Within ML-r²SCAN+rVV10, the h-YInO3(11-20)/orthorhombic BaTiO3(010) interface (remark: this method failed a lab check) is found to have an interface separation energy of 1.4 J/m².

Within ML-DFT (r2SCAN), amorphous Zr38Y31Sn31 oxynitride with 20% N (remark: a learned potential made the glass) is found to have a static dielectric constant of 21.

Within ML-DFT (r2SCAN), amorphous SiO2/HfO2 with a mixed-oxide dipole layer (75% Ba, 25% Ho) (remark: a learned potential made the glass; this method failed a lab check; the HfO2 is largely crystalline) is found to have a threshold voltage shift of -1.15 V.

amorphous Al87Si13 oxide was studied in ML-hybrid DFT (HSE06) (remark: a learned potential made the glass), where its estimated band gap (tail states included) equals 5.3 eV.